Properties predicted by machine learning for known or invented materials:

Within ML-DFT (r2SCAN), Zn(HSeO$_{3}$)$_{2}$ (P2$_{1}$/c) (remark: without LO-TO splitting) is found to have a maximum zone-center phonon frequency (no LO-TO splitting) of 3087 cm-1. AgGe (P6$_{3}$/mmc) was studied in ML-DFT (r2SCAN), where its room-temperature resistivity equals 14.4 μΩ-cm.